{"formula": "Ru", "sg": "P63/mmc", "case": "dilute solid solution of cobalt", "xc": "ML-r²SCAN", "heat of solution ΔH_sol from the pure element [eV]": 0.57}
{"formula": "BaO4W", "sg": "P-421c", "xc": "ML-HSE06", "predicted bandgap energy [eV]": 6.10}
{"formula": "AlCoTc", "sg": "I4mm", "xc": "ML-HSE06", "predicted bandgap energy [eV]": 0.00}
{"formula": "amorphous SiO2/HfO2 with an oxide layer of 50% In and 50% V", "xc": "ML-r²SCAN", "remark": "a learned potential made the glass; this method failed a lab check; the HfO2 is largely crystalline", "gate threshold voltage shift [V]": -0.144}
{"formula": "SrTi0.5Zr0.5O3–CaSn0.5Hf0.5O3 heterointerface on a (001) SrTiO3 substrate", "xc": "an ML model of a dielectric-dependent hybrid with spin–orbit coupling", "remark": "this method failed a lab check", "valence band discontinuity ΔE_v (positive if higher in SrZr0.5Ti0.5O3) [eV]": 0.50}
{"formula": "AlGe3La3(010) surface", "sg": "Imm2", "xc": "ML-r²SCAN", "electron work function [eV]": 2.55}
{"formula": "a-Pd–As–Te–S (32 at.% Pd, 24 at.% As, 11 at.% Te and 33 at.% S)", "xc": "ML-r2SCAN+D3", "remark": "a learned potential made the glass", "predicted E_g excluding tail states [eV]": 1.67}
{"formula": "Al0.6875In0.3125P–germanium heterointerface on a (110) GaAs substrate", "xc": "ML-HSE06 with spin–orbit coupling", "remark": "this method failed a lab check", "conduction band discontinuity ΔE_c (positive if higher in Ge) [eV]": -0.03}
{"formula": "N2PtSr2", "sg": "I4/mmm", "xc": "ML-r2SCAN and HSE06", "optical dielectric constant": 6.97}
{"formula": "a-SiO2/a-HfO2 interface with Sm–Lu oxide interlayer (cation ratio 50:50)", "xc": "ML-r²SCAN", "remark": "a learned potential made the glass; this method failed a lab check; the HfO2 is largely crystalline", "gate threshold voltage shift [V]": -0.369}
{"formula": "Au4Ba3Ga4", "sg": "Immm", "xc": "ML-r²SCAN", "shear modulus [GPa]": 16.8}
{"formula": "Ni2PdTe6", "sg": "P-31m", "case": "(10-11) surface", "xc": "ML-r²SCAN", "electron work function [eV]": 4.84}
{"formula": "W(110) on BaO(110) (rock salt structure)", "xc": "ML-r2SCAN+rVV10", "remark": "this method failed a lab check", "work of separation (WoS) [J/m2]": 1.75}
{"formula": "LiMnV3O9", "sg": "P212121", "xc": "ML-r2SCAN+U", "hole effective mass [mₑ]": 18.2}
{"formula": "Ag3NbPo4", "sg": "P-43m", "xc": "ML-HSE06", "predicted bandgap energy [eV]": 1.34}
{"formula": "LaP2", "sg": "Cc", "case": "point defect O_P, optimal growth conditions for forming the defect", "xc": "ML-r2SCAN with HSE06 band edges", "remark": "further charges may be stable", "formation energy (E_F = E_g/2) [eV]": 1.79}
{"formula": "Ca7Cd16GeSb16(10-1) surface", "sg": "C2/m", "xc": "ML-r²SCAN", "VBM depth below vacuum [eV]": 4.17}
{"formula": "GeLa2Pt6", "sg": "C2/m", "xc": "ML-r²SCAN", "shear modulus [GPa]": 47.8}
{"formula": "platinum ditelluride/monolayer molybdenum ditelluride contact", "xc": "ML-r2SCAN+rVV10", "work of adhesion W_adh for rigid separation [J/m2]": 0.28}
{"formula": "TiO2", "sg": "Pca21", "case": "interstitial H", "xc": "an ML model of the study of a defect (r2SCAN, against HSE06's band edges)", "remark": "further charges may be stable", "defect formation energy E_f (E_F at midgap, most favorable chemical potentials) [eV]": 0.02}
{"formula": "Rh2TaTi3(111) surface", "sg": "P4/mmm", "xc": "ML-r²SCAN", "electron work function [eV]": 3.98}
{"formula": "R-3m Ba2NF(0001) on top of F-43m indium antimonide (110)", "xc": "ML-r2SCAN+rVV10", "remark": "this method failed a lab check", "work of interfacial separation [J/m2]": 0.65}
{"formula": "Ge4Pt4TaY", "sg": "P4mm", "xc": "ML-r²SCAN", "formation energy from the elements [eV/atom]": -0.61}
{"formula": "MoO6Sr3", "sg": "P21/c", "case": "temperature: 300", "xc": "ML-r²SCAN", "lattice contribution to the thermal conductivity at 300 K (directional average, single isotope per element, r2SCAN + BTE) [W/m-K]": 1.56}
{"formula": "Fm-3m potassium fluoride (100) on top of P4/nmm BaHfN2(001)", "xc": "ML-r2SCAN+rVV10", "remark": "this method failed a lab check", "work of interfacial separation [J/m2]": 0.53}
{"formula": "Ge2O7W", "sg": "P21/c", "case": "point defect Ge_W, optimal growth conditions for forming the defect", "xc": "ML-r2SCAN with HSE06 band edges", "remark": "further charges may be stable", "formation energy (E_F = E_g/2) [eV]": 3.21}
{"formula": "ordered Hg0.5Zn0.5Te", "sg": "I-42d", "xc": "ML-r²SCAN", "lattice contribution to the thermal conductivity at 300 K (directional average, single isotope per element, r2SCAN + BTE) [W/m-K]": 1.16}
{"formula": "amorphous SiO2/HfO2 with an oxide layer of 50% Po and 50% Sc", "xc": "ML-r²SCAN", "remark": "a learned potential made the glass; this method failed a lab check; the HfO2 is largely crystalline", "gate threshold voltage shift [V]": -0.685}
{"formula": "CuLa3O5", "sg": "P21/m", "xc": "ML-r2SCAN+U", "bulk modulus B [GPa]": 104}
{"formula": "In0.8125Al0.1875As0.8125Sb0.1875/In0.25Al0.75As on InAs(001)", "xc": "ML-HSE06 with spin–orbit coupling", "remark": "this method failed a lab check", "valence band discontinuity ΔE_v (positive if higher in In0.8125Al0.1875As0.8125Sb0.1875) [eV]": 0.23}
{"formula": "CFe2RuSn", "sg": "P4/mmm", "xc": "ML-r²SCAN", "shear modulus [GPa]": 90}
{"formula": "erbium antimonide deposited on gallium nitride (10-10)", "xc": "ML-r2SCAN with HSE06 band edges", "remark": "this method failed a lab check; 4f levels left out", "electron injection barrier [eV]": 0.81}